A machine-learned model estimated all of the following values to approximate the stated functional; they are not calculations or measurements. Some random noise has been added.

The predicted energy of segregation (dopant at the optimal interface site minus dopant in the semiconductor) for the Al_Ge substitutional defect at the CoSi2/Ge(001) interface (remark: an idealized interface), using estimated r2SCAN, is about -0.70 eV.
At the estimated HSE06 level, the binding energy (cost of moving the two defects far apart, all species neutral) for the C_i defect adjacent to Re on the Ge sublattice in germanium is 2.6 eV.
The segregation energy obtained with estimated r2SCAN for an interface between NbGe2 and Si(001) containing the Ag_i defect (remark: an idealized interface) is -2.0 eV.
For reference, the estimated r2SCAN+rVV10 work of separation for the interface between Ni(001) and X2 oxyorthosilicate-type Y2SiO5(-111) containing F at a coverage of 0.54 ML (remark: this method failed a lab check: a work of adhesion's change between two substrates) is 1.62 J/m2.
